Estimates for ideal, clean interfaces

We ran ML-estimated r2SCAN+rVV10 on a film of cubic CoSi(100) on tetragonal ZrAl<sub>3</sub>(001) and found that its work of separation is 3 J/m². When P-3m1 SiTe2(10-10) on R-3m RbLaO2(0001) is calculated with ML-estimated r2SCAN+rVV10 (remark: this method failed a lab check: work of separation), the work of separation is 0.5 J/m².